ZnCdSe (Zn fraction 0.25)/Zn0.4375Cd0.5Mg0.0625Se interface (substrate: InP(001))
functional: ML-HSE06 with spin–orbit coupling
remark: this method failed a lab check
hole barrier from the first layer into the second: 0.09 eV

GaAs0.375Sb0.625/In0.6875Ga0.3125As0.75Sb0.25 on GaSb(001)
functional: ML-HSE06 with spin–orbit coupling
remark: this method failed a lab check
hole barrier from the first layer into the second: 0.26 eV

In0.0625Al0.75Ga0.1875As0.75P0.25/AlAs0.8125P0.1875 on GaP(001)
functional: ML-HSE06 with spin–orbit coupling
remark: this method failed a lab check
hole barrier from the first layer into the second: 0.16 eV

AlGaSb (Al fraction 0.75)/cadmium sulfide interface (substrate: InP(001))
functional: ML-HSE06 with spin–orbit coupling
remark: this method failed a lab check
hole barrier from the first layer into the second: 1.97 eV